Estimated by a model fitted to DFT

Compound, Theory, Work of separation [J/m2]
Fm-3m NbN(100) with an Imma BaAg2(121) overlayer, estimated r2SCAN+rVV10, 1.16
P63/mmc Re(10-10) on P213 CoSi(110), estimated r2SCAN+rVV10, 4.22
Cmcm TiSi2(010) with a Pm-3m ScAl3(111) overlayer, estimated r2SCAN+rVV10, 2.82
P63/mmc Ti2AlN(0001) on P-6m2 NbN(10-11), estimated r2SCAN+rVV10, 4.01